Approximate values: calculated results with some random noise added.

For the shift of the band offsets (Al0.5Ga0.5As less GaAs) of B in place of Al or Ga at the interface of Al0.5Ga0.5As on GaAs(001) (1.56×10¹⁴ per cm²), approximate r²SCAN yields about -0.01 eV.
System: a nearest-neighbor Hf(Ga)–C(O) pair in beta-Ga₂O₃; functional: approximate HSE; binding energy (positive if they attract) (between neutral defects): about 0.69 eV.
When the Ge/ZnSe heterojunction grown on Ge(110) (remark: this method failed a lab check: barrier for electrons) is treated with approximate HSE06+SOC, the electron barrier from the first layer into the second is about -0.09 eV.
The predicted binding energy (positive if they attract) (between neutral defects) for a nearest-neighbor V(As)–Si(Al) pair in zinc-blende AlAs (remark: Si_Al–v_As can rearrange into a lower defect), using approximate HSE, is 1.62 eV.
This section concerns Ge migration by the vacancy mechanism in Ti (P63/mmc, hcp, on Ti's site, paired with a vacancy of Ti), whose activation energy of diffusion in approximate r²SCAN is about 2.7 eV.
